These calculated values have been blurred a little, so none is exact

At the approximate HSE06 level, Mg on Hf's site next to interstitial H in polar orthorhombic HfO2 (remark: the host may rearrange around Mg_Hf(0)) shows a charge-neutral pair binding energy of 5.02 eV.

According to approximate HSE06, As on Si's site next to S on O's site in α-quartz SiO2 has a fixed-charge binding energy (q = 0) of 1.18 eV.

At the approximate HSE06 level, a complex of substitutional C on the O sublattice and Ti substituting for Al in α-Al2O3 [R-3c] (remark: C_O–Ti_Al(+5) may not be converged; C_O(+4) may not be converged) shows a defect-pair binding energy for C_O(+4) + Ti_Al(+1) → C_O–Ti_Al(+5) of -1.27 eV.

According to approximate HSE06, H at an interstitial site and P on the Si sublattice on neighbouring sites in diamond cubic Si [Fd-3m] has a neutral-state association energy of 1.83 eV.

At the approximate HSE06 level, an In_Ga substitution paired with a S_As substitution in zinc-blende GaAs shows a binding energy (positive if they attract) (Fermi level at mid-gap) of -0.04 eV.

At the approximate HSE06 level, a complex of sulfur replacing a carbon atom and an extra, interstitial hydrogen atom in 4H-SiC (remark: S_C–H_i(+3) is lower with its parts further apart) shows a defect-pair binding energy for S_C(+2) + H_i(+1) → S_C–H_i(+3) of -0.68 eV.

According to approximate HSE06, Al replacing a Si atom next to O substituting for N in beta-Si3N4 [P63/m] (remark: the host may rearrange around O_N(0)) has a binding energy, neutral complex from neutral partners of 4.67 eV.

According to approximate HSE06, a complex of Be at an Al site and Li replacing an Al atom in wurtzite AlN has a binding energy with pair and constituents neutral of -0.06 eV.